Machine-learning estimates, not calculations

{"formula": "Im-3m Na(100) on R-3m NaInSe2(10-14)", "xc": "estimated r²SCAN+rVV10", "remark": "this method failed a lab check: work of separation", "work of interfacial separation [J m-2]": 0.69}
{"formula": "YSi(111)/Fe(111)", "xc": "estimated r²SCAN+rVV10", "work of interfacial separation [J m-2]": 3.14}